crystal  space group  method  mean electron mass [electron masses]
tetragonal calcium zinc vanadium oxide (Ca5Zn4V6O24)  I4122  ML-r2SCAN+U+rVV10  6.4
Ca14Ti13O38H3(OH)  Pm  ML-r2SCAN+U  3.1
monoclinic KSr2ISe6  P21/c  ML-DFT (r2SCAN)  0.87
triclinic Be21H14BrFN2  P-1  ML-r2SCAN+rVV10  1.14